Machine-learning estimates, not calculations

compound & symmetry & case & functional & migration barrier [eV] \\
\hline
silicon carbide & F$\bar{4}$3m & v$_\text{C}$-mediated Sn$_\text{C}$ diffusion, 3C, 2- charge state & surrogate r2SCAN & 5.33 \\
germanium dioxide & P4$_2$/mnm & interstitial N (N$_\text{i}$) diffusion, rutile, 3- charge state & ML-predicted HSE06 & 1.66 \\